Machine-learning estimates, not calculations

1. wurtzite GaN (space group P63mc), Y on Ga's site next to interstitial Mn: ML-HSE06 binding energy Eb (energy cost of separating the pair) for neutral pair from neutral constituents 0.25 eV
2. wurtzite AlN (space group P63mc), Ca on Al's site next to interstitial Fe: ML-estimated HSE06 binding energy Eb (energy cost of separating the pair) for Ca_Al⁻ + Fe_i⁰ -> (Ca_Al-Fe_i)⁻ 0.35 eV
3. rutile SnO2 (space group P42/mnm), Cl on O's site next to Mo on Sn's site: ML-predicted HSE06 binding energy Eb (energy cost of separating the pair) for EF = Ev + Eg/2 -0.86 eV
4. α-quartz GeO2, (Na_i–Li_i) defect complex: ML-predicted HSE06 binding energy Eb (energy cost of separating the pair) for Li_i⁺ + Na_i⁺ -> (Li_i-Na_i)²⁺ -0.56 eV
5. h-BN, (H_i–Zr_B) defect complex: estimated HSE06 binding energy Eb (energy cost of separating the pair) for Zr_B⁰ + H_i⁻ -> (Zr_B-H_i)⁻ 1.35 eV
6. monoclinic HfO2 (space group P21/c), Br on O's site next to La on Hf's site: ML-predicted HSE06 binding energy Eb (energy cost of separating the pair) for Br_O⁺ + La_Hf⁻ -> (Br_O-La_Hf)⁰ 0.67 eV
7. ZnO, (Sr_Zn–Ca_Zn) defect complex: ML-predicted HSE06 binding energy Eb (energy cost of separating the pair) for EF = Ev + Eg/2 -0.09 eV
8. alpha-Al2O3 (space group R-3c), (Li_Al–Hf_Al) defect complex: ML-HSE06 binding energy Eb (energy cost of separating the pair) for Hf_Al⁺ + Li_Al⁺ -> (Hf_Al-Li_Al)²⁺ 0.08 eV
9. sphalerite (ZnS), (Va_Zn–Sr_Zn) defect complex: ML-estimated HSE06 binding energy Eb (energy cost of separating the pair) for Sr_Zn⁰ + Va_Zn²⁻ -> (Sr_Zn-Va_Zn)²⁻ 0.44 eV
10. InGaZnO4 (space group P2/m), Sn on In's site next to Sr on Ga's site, an ordered alloy: ML-estimated HSE06 binding energy Eb (energy cost of separating the pair) for Sn_In⁺ + Sr_Ga⁺ -> (Sn_In-Sr_Ga)²⁺ -0.09 eV
11. 4H-SiC, substitutional vanadium impurity at the C site next to a substitutional Ru impurity at the C site: ML-HSE06 binding energy Eb (energy cost of separating the pair) for Ru_C²⁺ + vanadium_C⁺ -> (Ru_C-vanadium_C)³⁺ -0.06 eV
12. AlAs, (Te_As–N_As) defect complex: ML-HSE06 binding energy Eb (energy cost of separating the pair) for N_As⁰ + Te_As⁺ -> (N_As-Te_As)⁺ 0.13 eV